Approximate values: calculated results with some random noise added.

For a system consisting of a complex of O at the As position and antisite Ga on the As sublattice (O_As–Ga_As) in GaAs, the approximate hybrid DFT (HSE06) association energy (neutral defects, > 0 is attractive) is about 0.9 eV.
Based on approximate hybrid DFT (HSE06), the interface segregation energy E_seg with respect to bulk Si for interstitial Na at the Si/Si0.75Ge0.25(001) interface (1.66×10¹⁴ per cm²) (remark: the alloy is an ordered stand-in) is estimated at about -0.18 eV.
Using approximate HSE06 with spin–orbit coupling, we find that the conduction band offset (Al0.125Ga0.875As0.25Sb0.75 relative to InAs) for InAs/Al0.125Ga0.875As0.25Sb0.75 on InAs(001) is about 0.57 eV.
Based on approximate r²SCAN+rVV10, the separation work for a tetragonal Sr3Ti2O7(001)/chalcopyrite CuInTe2(001) stack is estimated at 0.01 J/m2.
